Machine-learning estimates for possibly hypothetical materials.

| compound | symmetry | functional | remark | result |
|---|---|---|---|---|
| Nb6C5/Ga2AsP (110) metal-semiconductor junction | - | ML-r²SCAN | - | interface energy 1.07 J/m2 |
| ZrCr2/InP (110) metal-semiconductor junction | - | ML-r²SCAN | - | interface energy -0.45 J/m2 |
| amorphous Hf47Al28Bi25 oxide | - | ML-r²SCAN+rVV10 | a learned potential made the glass | mass density 7.94 g/cm³ |
| K4Tc2I5Br5Cl2 | P2, no. 3 | ML-HSE | - | predicted band gap 2.15 eV |
| Zr3B2Bi2(10-11) surface | P-6m2, no. 187 | ML-r²SCAN | - | surface energy per unit area 1.13 J/m2 |
| Sc2VCl2F2 | C2/m | ML-HSE | - | predicted band gap 1.35 eV |
| a-N95H5 (density 3.220 g/cm³) | - | ML-r²SCAN+rVV10 | a learned potential made the glass | ΔE_form 0.12 eV per atom |
| Y3Co in contact with HfSiO4 | - | ML-r²SCAN | a learned potential made the glass | unrelaxed Wad 2.94 J/m2 |